{"formula": "a-Hf0.43Al0.24Zr0.19Si0.14O1.88", "xc": "ML-DFT (r2SCAN)", "remark": "a learned potential made the glass", "static dielectric constant": 15}
{"formula": "amorphous Al40Si40Ca20 oxynitride with 94% N", "xc": "ML-DFT (r2SCAN)", "remark": "a learned potential made the glass", "static dielectric constant": 11}
{"formula": "a-B0.4Ba0.24Hf0.18Ta0.18O1.65", "xc": "ML-DFT (r2SCAN)", "remark": "a learned potential made the glass", "static dielectric constant": 11}
{"formula": "amorphous zirconium boron magnesium oxynitride (Zr0.85B0.11Mg0.04O0.762N0.762)", "xc": "ML-DFT (r2SCAN)", "remark": "a learned potential made the glass", "static dielectric constant": 27}
{"formula": "a-Si0.67Zr0.24Mg0.09O1.91", "xc": "ML-DFT (r2SCAN)", "remark": "a learned potential made the glass", "static dielectric constant": 7.0}
{"formula": "amorphous lanthanum lutetium oxynitride (La0.74Lu0.26O0.782N0.479)", "xc": "ML-DFT (r2SCAN)", "remark": "a learned potential made the glass", "static dielectric constant": 25}
{"formula": "amorphous Te31Hf25Pt24Si20 oxide", "xc": "ML-DFT (r2SCAN)", "remark": "a learned potential made the glass", "static dielectric constant": 12}
{"formula": "amorphous silicon aluminum oxynitride (Si0.75Al0.25O1.34N0.356)", "xc": "ML-DFT (r2SCAN)", "remark": "a learned potential made the glass", "static dielectric constant": 5.6}